1. Zr2Ti3Co4 in P21/c: ML-DFT (r2SCAN) average imaginary part of the interband relative permittivity (800–2500 nm) 44.1